Formula & Symmetry & System & Functional & Migration energy barrier [eV] \\
\hline
HgCdTe2 & Pmc21 & Hg migration by the interstitial mechanism, charge: 2, path: the easiest & ML-HSE06 on a learned potential's paths & 0.45 \\
monoclinic GeO$_4$Ti & #14 & migration of the Ge vacancy, ion charge: 3, path: the easiest & ML-r²SCAN on a learned potential's paths & 2.05 \\
trigonal Ca$_3$MgSnTe$_5$ & #156 & Ca hopping between interstitial positions, ion charge: 1, path: the easiest & ML-r²SCAN on a learned potential's paths & 0.82 \\
triclinic Bi$_6$O$_{15}$Sr$_4$Zn$_2$ & #1 & migration of the O vacancy, ion charge: -2, path: the easiest & ML-r²SCAN on a learned potential's paths & 0.64 \\
LuS2 & Pnma & Lu migration by the interstitial mechanism, charge: 2, path: the easiest & ML-HSE06 on a learned potential's paths & 0.97 \\
Ra3Ti2O7 & I4/mmm & Ra migration by the vacancy mechanism, charge: 2, path: the easiest & ML-r²SCAN+U on a learned potential's paths & 2.46 \\
monoclinic Fr$_2$LiNbS$_4$ & #14 & Nb hopping between interstitial positions, ion charge: 2, path: the easiest & ML-HSE06 on a learned potential's paths & 0.79 \\
anti-bixbyite Mg$_3$N$_2$ & - & Mg hopping between interstitial positions, ion charge: 2, path: the easiest & ML-HSE06 on a learned potential's paths & 1.55 \\
cubic FeLa$_3$O$_6$ & #206 & migration of the O vacancy, ion charge: -2, path: the easiest & ML-HSE06 on a learned potential's paths & 0.69 \\
hexagonal ErRbS$_2$ & #194 & Rb hopping between interstitial positions, ion charge: 1, path: the easiest & ML-HSE06 on a learned potential's paths & 0.26 \\
Ir & C2/m & Ir migration by the vacancy mechanism, path: the easiest & ML-r²SCAN on a learned potential's paths & 2.47 \\
cubic BaS & #225 & migration of the S vacancy, ion charge: -2, path: the easiest & ML-r²SCAN+rVV10 on a learned potential's paths & 1.53 \\
orthorhombic AlK$_2$LiP$_2$ & #72 & migration of the K vacancy, ion charge: 2, path: the easiest & ML-HSE06 on a learned potential's paths & 0.46 \\
rhombohedral CoO$_6$Y$_3$ & #148 & migration of the O vacancy, ion charge: -2, path: the easiest & ML-r²SCAN on a learned potential's paths & 0.99 \\
Hf2AsSi3 & C2221 & Si migration by the vacancy mechanism, path: the easiest & ML-r²SCAN on a learned potential's paths & 0.60 \\
cubic GaP & #216 & Ga hopping between interstitial positions, ion charge: 3, path: the easiest & ML-r²SCAN+rVV10 on a learned potential's paths & 0.89 \\
tetragonal Ni$_3$RuSi$_4$Y$_2$ & #115 & migration of the Y vacancy, path: the easiest & ML-r²SCAN on a learned potential's paths & 3.42 \\
MgGeN2 & Pna21 & Mg migration by the interstitial mechanism, charge: 2, path: the easiest & ML-HSE06 on a learned potential's paths & 0.60 \\
rhombohedral P$_2$SnZn & #146 & Zn hopping between interstitial positions, ion charge: 2, path: the easiest & ML-r²SCAN+rVV10 on a learned potential's paths & 0.53 \\
monoclinic NbO$_4$Sc & #13 & migration of the O vacancy, ion charge: -2, path: the easiest & ML-r²SCAN on a learned potential's paths & 1.05 \\
trigonal B$_6$Ta & #164 & migration of the B vacancy, path: the easiest & ML-r²SCAN on a learned potential's paths & 1.07 \\
cubic ordered MgSe$_{0.875}$Te$_{0.125}$ & #216 & Mg hopping between interstitial positions, ion charge: 2, path: the easiest & ML-r²SCAN on a learned potential's paths & 0.91 \\
GaGeAs2 & P-3m1 & Ge migration by the vacancy mechanism, path: the easiest & ML-HSE06 on a learned potential's paths & 1.15 \\
rhombohedral Bi$_2$S$_3$ & #166 & migration of the Bi vacancy, ion charge: 3, path: the easiest & ML-r²SCAN+rVV10 on a learned potential's paths & 1.22 \\
monoclinic Ge$_2$K$_5$LiO$_7$ & #14 & migration of the Li vacancy, ion charge: 2, path: the easiest & ML-r²SCAN on a learned potential's paths & 1.07 \\
tetragonal Ga$_3$Mo$_5$ & #140 & migration of the Mo vacancy, path: the easiest & ML-r²SCAN on a learned potential's paths & 1.68 \\
orthorhombic Au$_2$BaP$_4$ & #70 & migration of the Ba vacancy, ion charge: 2, path: the easiest & ML-HSE06 on a learned potential's paths & 2.58 \\
tetragonal Ag$_2$SnTe$_4$Zn & #121 & Ag hopping between interstitial positions, ion charge: 1, path: the easiest & ML-HSE06 on a learned potential's paths & 0.23 \\
YCu2Si & P21/m & Cu migration by the vacancy mechanism, path: the easiest & ML-r²SCAN on a learned potential's paths & 0.75 \\
cubic ordered Zn$_{0.125}$Cd$_{0.875}$Se & #216 & migration of the Cd vacancy, ion charge: 2, path: the easiest & ML-HSE06 on a learned potential's paths & 0.99 \\
cubic CaO & #225 & migration of the Ca vacancy, ion charge: 2, path: the easiest & ML-HSE06 on a learned potential's paths & 1.98 \\
Zr3Ru2RhGa3 & P-62m & Ga migration by the vacancy mechanism, path: the easiest & ML-r²SCAN on a learned potential's paths & 1.33 \\